# Machine-learning estimates for real and hypothetical materials (not simulated directly)

Within ML-r2SCAN+rVV10, Cs2Hg2PdBr8 in I-42m is found to have a v_t of 1.111 km s⁻¹.